Surrogate-model predictions for known or invented materials.

Compound, Symmetry, System, Functional, Remark, Result
CoPt(001) deposited on BeP2(11-1), -, -, ML-r2SCAN+rVV10 with HSE06 band edges, this method failed a lab check, φBn 0.9 eV
Cd5OS4, "I-4m2, No. 119", "substitutional nitrogen impurity at the oxygen site, in the growth limit that most favours this defect", ML-r2SCAN with HSE06 band edges, further charges may be stable, defect formation energy E^f for a mid-gap Fermi level 2.8 eV
Be5BO5N, "P3m1, No. 156", -, ML-DFT (r2SCAN), -, CBM effective mass 0.6 m₀
Ti3Mg2O8(110), "C2/m, No. 12", from the bulk band edges, ML-hybrid DFT (HSE06), -, E_vac − E_VBM 8.0 eV